Machine-learning estimates for real and hypothetical materials.

Ga5V (space group P4/mmm); ML-r2SCAN meta-GGA; lowest-energy plasmon 14.9 eV
Zr5SrRa4O15 (space group R-3m); ML-r²SCAN shifted to the HSE06 gap; Abbe number 36.2